* GaLu15O16S8 (P2_1): ML-GW (G0W0 from r2SCAN) predicted energy gap 4.3 eV
* Mn4Ga4KCs7Br8F16 (C2): ML-HSE predicted energy gap 4.2 eV
* Ba4Sc7HfZr4PS23 (P1): ML-DD-r2SCANH with spin-orbit coupling predicted energy gap 2.4 eV
* PuAgO4 (Cmmm): ML-HSE predicted energy gap 1.1 eV
* TaY3O6 (R-3): ML-HSE predicted energy gap 1.3 eV
* BiRbBrF3 (I-42m): ML-HSE predicted energy gap 4.7 eV
* Si3O4F2H2 (P31c): ML-HSE predicted energy gap 7.7 eV
* Rh10PdCu2Ga7F58 (P1): ML-HSE predicted energy gap 2.1 eV